{"compound": "Mo₂N(001) [I4₁/amd]/SiC(110) [F4̄3m] interface", "method": "ML-r2SCAN+rVV10 with HSE06 band edges", "remark": "this method failed a lab check", "electron barrier height [eV]": 0.71}
{"compound": "amorphous As₀.₃₄S₀.₃₄Te₀.₂Ga₀.₁₂", "method": "ML-r2SCAN+D3", "remark": "a learned potential made the glass", "formation energy per atom (ΔE_f) [eV atom⁻¹]": -0.16}
{"compound": "amorphous Sr₀.₈₆C₀.₁N₀.₀₄ (mass density 2.372 g cm⁻³)", "method": "ML-r2SCAN+rVV10", "remark": "a learned potential made the glass", "E-modulus [GPa]": 27.3}
{"compound": "PrWAl₂ (110) surface", "space_group": "Fm3̄m", "method": "ML-DFT (r2SCAN)", "H adsorption energy (r2SCAN) [eV]": -0.81}
{"compound": "NaBH₄", "space_group": "Ama2", "method": "ML-DFT (r2SCAN)", "effective mass of a hole (m*_h) [mₑ]": 2.41}
{"compound": "Ba₄Zr₃Al₈Ga", "space_group": "P4/mmm", "method": "ML-r2SCAN+rVV10", "bulk modulus B_0 [GPa]": 48.6}
{"compound": "MgCd4S5", "space_group": "I-4", "system": "Sm on Mg's site", "method": "ML-r2SCAN+rVV10 with HSE06 band edges", "remark": "further charges may be stable; 4f levels left out", "(+1/0) level relative to the valence band maximum [eV]": 2.54}
{"compound": "Cd₂HgTe₃", "space_group": "Cc", "method": "ML-HSEsol", "high-frequency relative permittivity": 8.4}
{"compound": "SrPuZn₂Co₂B₂", "space_group": "Pmm2", "method": "ML-DFT (r2SCAN)", "average linear thermal expansivity at T = 300 K [×10⁻⁶ K⁻¹]": 12.2}
{"compound": "Ca₃Ni₄Si₄", "space_group": "I4̄3m", "method": "ML-DFT (r2SCAN)", "predicted energy band gap [eV]": 0.00}
{"compound": "CaThSb₂", "space_group": "R3̄m", "system": "vacancy-mediated Th self-diffusion, path: the easiest", "method": "ML-r2SCAN+rVV10 on a learned potential's paths", "migration barrier [eV]": 2.16}
{"compound": "a-Be₀.₅Hf₀.₅O₀.₉₁N₀.₃₉–4H-SiC interface", "method": "ML-r2SCAN with hybrid band edges", "remark": "a learned potential made the glass; this method failed a lab check", "ΔE_c (Be₀.₅Hf₀.₅O₀.₉₁N₀.₃₉ relative to 4H-SiC) [eV]": 0.54}